ML-r²SCAN predicts that KMgAsO₄·6H₂O [Pmn2₁, No. 31] has a size of hydrostatic d of 3.69 pC/N.
ML-r²SCAN gives TiNi2Zn5 [I4/mmm] a states at Fermi level of 0.403 per eV per atom.
ML-r²SCAN predicts that Ni₂TbGeP [I4mm, No. 107] (remark: 4f moments left out) has a spin polarisation at Fermi level of -2 %.
ML-r2SCAN+rVV10 predicts that the Zn(0001)/HfO₂(111) (baddeleyite structure) interface (remark: this method failed a lab check) has a contact angle of 88 degrees.